Machine-learning estimates for real and hypothetical materials:

ML-r2SCAN gives a HfGe contact to β-Ga2O3(001) an interfacial energy per unit area (γ_int) of -2.04 J m-2. ML-r²SCAN+rVV10 predicts that amorphous Sn69W19Zn12 oxide (remark: a learned potential made the glass) has a Young's modulus of 104 GPa. ML-HSE06 predicts that Ba1 O6 Sr1 Ta1 Y1 [#4] has a high-frequency relative permittivity of 3.94. ML-r²SCAN+rVV10 with HSE06 band edges gives Ir(001) on GaN(11−20) (wurtzite structure) a Schottky barrier Φn of 1.52 eV. ML-LDA gives Al2 Ni1 Si2 Ti1 [#64] a G-modulus of 88 GPa. ML-r²SCAN+rVV10 with HSE06 band edges predicts that CaMoO4(001) (I41/a)/CsPbBr3(010) (Pnma) has an Ev(CaMoO4) - Ev(CsPbBr3) of -2.91 eV. ML-r2SCAN gives Rh1 Sb1 Ti1 [#216] a direction-averaged coefficient of linear thermal expansion (CLTE) at 300 K of 7.4 ppm/°C. ML-r²SCAN+rVV10 with HSE06 band edges predicts that CaMg2Sb2(0001) (P-3m1)/InGaP2(112) (P-4m2) [zincblende (110)] has an Ev(CaMg2Sb2) - Ev(InGaP2) of 0.50 eV.